# Neural-network predictions for materials that may not exist (not first-principles results)

Formula  Space group  Functional  Result
Al₄CdP₄O  R3m, No. 160  ML-r2SCAN  highest infrared-active longitudinal optical mode frequency 652 1/cm
OsSr₂NaO₆  P2₁/c, No. 14  ML-r²SCANh  E(lowest non-FM order) − E(FM) -1 meV per magnetic atom